Predictions of a model fitted to DFT for materials that may not exist

ML-r2SCAN meta-GGA predicts that Au2 La3 Mg8 Zn22 (Fm-3m) has an estimated band-gap energy of 0.00 eV.
ML-r2SCAN+rVV10 gives Ba3 S7 Zr2 (Pc) an estimated band-gap energy of 1.09 eV.
ML-r2SCAN meta-GGA predicts that the (01-1) surface of Sn2Ge3As4O20 (P1) has an oxygen adsorption energy calculated with the r²SCAN functional of 3.11 eV.
ML-r2SCAN meta-GGA gives Sr and In on each other's sites in SrIn4 (I41/a) (charge: 0) a defect formation energy E_form of a closely spaced antisite pair of 1.44 eV.
ML-HSE06 hybrid DFT gives LaI2 (P63/mmc) an ion-clamped dielectric constant of 6.78.
ML-r2SCAN meta-GGA gives the (112) face of Co2 In4 Mn1 (P4/mmm) an electron work function of 4.30 eV.
ML-r2SCAN meta-GGA gives amorphous Si69Ta27Al4 oxynitride with 31% N (remark: a learned potential made the glass) an estimated Eg (with band tails) of 2.47 eV.
ML-r2SCAN+rVV10 predicts that amorphous WOxNy (N/(N+O) = 0.06) (remark: a learned potential made the glass) has a modulus of elasticity of 44.3 GPa.
ML-HSE06 hybrid DFT gives F6 Fe1 Na1 (P42nm) an ion-clamped dielectric constant of 2.32.
ML-r2SCAN meta-GGA predicts that O2 Rb1 Tl1 (R-3m) has an effective hole mass of 2.18 m_e.
ML-r2SCAN+rVV10 gives Bi2 Cu3 Se5 Si1 (R-3m) a modulus of elasticity in shear of 18.2 GPa.
ML-r2SCAN+rVV10 predicts that the interface between Sr(111) and cubic perovskite-type KTaO3(110) (remark: this method failed a lab check) has an interface separation energy of 1.47 J m⁻².
ML-r2SCAN+rVV10 gives the CaHCl bilayer (remark: this method failed a lab check) a separation energy per unit area of 0.363 J m⁻².
ML-PBE0 gives Li in an interstitial position in C1 Ti1 (F-43m) (remark: further charges may be stable) an ε(+/0) − Ev of 1.68 eV.
ML-r2SCAN meta-GGA predicts that Ag1 Ca1 S3 Y1 (C2/m) has a B0 of 66 GPa.
ML-r2SCAN+rVV10 gives 1L MoSSe (Se side down) contacted by IrTe2 an unrelaxed W_sep of 0.32 J m⁻².
ML-r2SCAN+U, with HSE06's ε∞ predicts that O7 Po1 Zn8 (I41/a) has a static dielectric constant κ of 10.9.
an ML model of the study of adsorption in HSE06 (starting from r2SCAN's structures) gives the (100) face of B3 Pd4 Ti4 (C2/c) a ΔE_S* (HSE06) of -2.93 eV.
ML-r2SCAN and HSE06 gives Na2 O2 Zn1 (Immm) an ion-clamped dielectric constant of 2.96.
ML-r2SCAN meta-GGA gives Sr8Al7SnGe10 (P63/mmc) an electrical resistivity at 300 K of 89 μΩ cm.
ML-r2SCAN+rVV10 gives Se12H8ZnI2O4S (P-421m) an estimated band-gap energy of 1.81 eV.
ML-r2SCAN with HSE06's shift predicts that amorphous Ge37Si37Nb26 oxide (remark: a learned potential made the glass; this method failed a lab check) has an estimated Tauc band gap of 4.90 eV.
ML-r2SCAN meta-GGA gives Li dissolved in Ti at 600 K a Gibbs free energy of grain boundary segregation of -0.16 eV.
ML-r2SCAN meta-GGA gives the Pd–Ti antisite pair in Pd2 Ti1 (I4/mmm) (charge: 0) a defect formation energy E_form of a closely spaced antisite pair of 1.26 eV.
ML-r2SCAN+rVV10 predicts that a cubic Li2Se(111)/monoclinic Te2O5(001) junction (remark: this method failed a lab check) has a work of separation per unit area of 0.65 J m⁻².
ML-r2SCAN+rVV10 with HSE06 band edges predicts that Pm-3n Nb3Au(111) on P42/nmc ZrO2(001) (remark: this method failed a lab check) has an n-type Schottky barrier height of 1.03 eV.
ML-HSE06 hybrid DFT predicts that Ge3 O21 Ru3 Sr8 (Cmm2) has an estimated band-gap energy of 1.75 eV.
ML-r2SCAN meta-GGA gives Nb4 O13 W1 (P1) a CBM effective mass of 1.00 m_e.
ML-r2SCAN meta-GGA predicts that the (110) face of As2 Ba1 O7 Zn2 (Cmcm) has a valence band maximum below the vacuum level of 6.37 eV.
ML-r2SCAN with HSE06 band edges gives a native Lu interstitial in I3 Lu1 O9 (P21/c) (optimal growth conditions for forming the defect) (remark: further charges may be stable) a defect formation energy at mid-gap of 4.04 eV.
ML-r2SCAN+rVV10 predicts that P42/mnm RuO2(110) on Immm Na2PtO2(011) (remark: this method failed a lab check) has a work of separation per unit area of 1.02 J m⁻².
ML-r2SCAN+rVV10 with HSE06 band edges gives Fm-3m Ag(111) on P63mc BeO(10-10) (remark: this method failed a lab check) an n-type Schottky barrier height of 5.05 eV.